a-Si13Ta11.2Al8.4Y2.5O53.9N11 was studied in ML-DFT (r2SCAN) (remark: a learned potential made the glass), where its estimated bandgap with tail states equals 3.02 eV.

Within ML-r²SCAN with HSE06 band edges, Ta2Si on O-terminated diamond(001) (remark: this method failed a lab check) is found to have an n-type Schottky barrier of 3.12 eV.

Within ML-DFT (r2SCAN), RbSnClF2 (space group Cm) is found to have an electron effective mass of 0.90 m_e.

Within ML-r²SCAN+rVV10, CaO2(001) (I4/mmm) grown on CdSe(10-10) (P63mc) (remark: this method failed a lab check) is found to have a work of separation (WoS) of 0.36 J/m2.